monoclinic Al<sub>5</sub>VO<sub>6</sub> (C2/m), calculated at 300 K; ML-r²SCAN+U; frequency below which heat is carried (90%) 295 cm-1